Crystal & Symmetry & Theory & Remark & ω$_{max}$(Γ) [cm⁻¹] \\
\hline
CuGaMg$_2$Se$_4$ & #121 & ML-r²SCAN & without LO-TO splitting & 297 \\
BaS$_6$Ta$_2$ & #55 & ML-r²SCAN & without LO-TO splitting & 429 \\
Mg4CdS5 & P3m1 & ML-HSEsol & without LO-TO splitting & 408 \\
HgInAsSe & Fdd2 & ML-r²SCAN+rVV10 & without LO-TO splitting & 227 \\
O$_6$OsRa$_2$ & #225 & ML-r²SCAN & without LO-TO splitting & 810 \\
BaHfO$_8$P$_2$ & #147 & ML-r²SCANh & without LO-TO splitting & 1199 \\
Ge$_2$STe & #11 & ML-r²SCAN+rVV10 & without LO-TO splitting & 284 \\
BrO$_3$RbU & #11 & ML-r²SCAN & without LO-TO splitting & 839 \\